ML estimates for possibly hypothetical materials.

We ran ML-r²SCAN+rVV10 on a-Si-La-W-O (cation ratio Si:La:W = 56:28:16) (remark: a learned potential made the glass) and found that its density (d) is 4.3 g/cc.
When a-Si-Na-P-Al-O (cation ratio Si:Na:P:Al = 63:23:11:3) is calculated with ML-r²SCAN+rVV10 (remark: a learned potential made the glass), the density (d) is 2.3 g/cc.
We ran ML-r²SCAN+rVV10 on amorphous silicon-selenium-sulfur (47 at.% Si, 27 at.% Se and 26 at.% S) (remark: a learned potential made the glass) and found that its density (d) is 2.6 g/cc.
When a-Hf-Y-Zn-Te-O (cation ratio Hf:Y:Zn:Te = 37:26:22:15) is calculated with ML-r²SCAN+rVV10 (remark: a learned potential made the glass), the density (d) is 7.0 g/cc.
We ran ML-r2SCAN on cobalt-tungsten metallic glass (91 at.% Co and 9 at.% W) (remark: a learned potential made the glass) and found that its density (d) is 10.3 g/cc.
We ran ML-r²SCAN+rVV10 on amorphous Al38Pb37B15Si10 oxide (remark: a learned potential made the glass) and found that its density (d) is 5.3 g/cc.
When a-Si-Mg-Ba-O (cation ratio Si:Mg:Ba = 54:38:8) is calculated with ML-r²SCAN+rVV10 (remark: a learned potential made the glass), the density (d) is 3.0 g/cc.
We ran ML-r²SCAN+rVV10 on amorphous Te83Co17 oxynitride with 13% N (remark: a learned potential made the glass) and found that its density (d) is 5.4 g/cc.
We ran ML-r²SCAN+rVV10 on a-Hf26Ti8.5Y2.6O42.8N20.1 (remark: a learned potential made the glass) and found that its density (d) is 8.4 g/cc.
When cobalt-yttrium-aluminum-boron metallic glass (63 at.% Co, 25 at.% Y, 4 at.% Al and 8 at.% B) is calculated with ML-r2SCAN (remark: a learned potential made the glass), the density (d) is 6.6 g/cc.
We ran ML-r2SCAN on titanium-tungsten-tantalum metallic glass (65 at.% Ti, 26 at.% W and 9 at.% Ta) (remark: a learned potential made the glass) and found that its density (d) is 9.3 g/cc.
We ran ML-r²SCAN+rVV10 on a-B-Ti-La-Hf-O (cation ratio B:Ti:La:Hf = 43:26:21:10) (remark: a learned potential made the glass) and found that its density (d) is 4.6 g/cc.